MoNbZr(001) surface (space group Imma)
functional: an ML model of the study of adsorption in HSE06+D4 (starting from r²SCAN's structures)
adsorption energy of H by HSE06+D4: -1.23 eV

non-crystalline Hf0.55La0.35Si0.1O1.82
functional: ML-r²SCAN with HSE06's shift
remark: a learned potential made the glass; this method failed a lab check
estimated Tauc gap: 5.59 eV